Crystal	Symmetry	Theory	Predicted band gap E_g [eV]
Ga2 Pd1 V1	I-4m2, #119	ML-r²SCAN	0.00
KLi6Ti8B24	P6/mmm	ML-r²SCAN	0.00